# A fitted model's guesses for real and hypothetical materials (not calculations)

According to ML-r²SCAN, Zn3Hf on amorphous HfSiO4 with 2 O/nm² between them (remark: a learned potential made the glass; this method failed a lab check) has an effective metal work function of 4.2 eV.

According to ML-r²SCAN, Ti3Ni on amorphous Al2O3 (remark: a learned potential made the glass; this method failed a lab check) has an effective metal work function of 3.7 eV.

According to ML-r²SCAN, a largely disordered PtW/a-Al2O3 stack, interfacial oxygen 7 nm⁻² (remark: a learned potential made the glass; this method failed a lab check) has an effective metal work function of 5.9 eV.

According to ML-r²SCAN, IrTa on amorphous HfO2 (remark: a learned potential made the glass; this method failed a lab check) has an effective metal work function of 4.0 eV.

According to ML-r²SCAN, a Ni3Zn/a-HfO2 stack (remark: a learned potential made the glass; this method failed a lab check) has an effective metal work function of 4.1 eV.

At the ML-r²SCAN level, a crystalline HfPtC2/a-HfSiO4 stack, interfacial oxygen 7 nm⁻² (remark: a learned potential made the glass; this method failed a lab check) shows an effective metal work function of 4.5 eV.

At the ML-r²SCAN level, largely disordered CdHf on amorphous HfSiO4 with 4.5 O/nm² between them (remark: a learned potential made the glass; this method failed a lab check) shows an effective metal work function of 3.9 eV.

At the ML-r²SCAN level, Ta3Y on amorphous ZrO2 (remark: a learned potential made the glass; this method failed a lab check) shows an effective metal work function of 3.6 eV.